Machine-learning estimates for real and hypothetical materials:

ML-r2SCAN gives the (10-12) facet of CuRu2Sn (P63/mmc) a surface energy of 1.5 J/m².
ML-r2SCAN+rVV10 with HSE06 band edges predicts that P63/mmc Mg(0001) on Fm-3m CdO(100), fit 2 (remark: this method failed a lab check) has an electron barrier of -1.0 eV.
ML-r2SCAN+rVV10 predicts that the (100) facet of BiCa4OPt (I4mm) has a work function of 2.7 eV.
ML-HSE06 predicts that the (11-1) facet of O5PtSiSr (C2/c) (from the bulk band edges) has an ionization energy of 6.2 eV.